Compound & Functional & Remark & Tensile modulus [GPa] \\
\hline
non-crystalline Te₀.₄₇As₀.₃₆Ge₀.₁₇ & ML-r2SCAN+rVV10 & a learned potential made the glass & 21.7 \\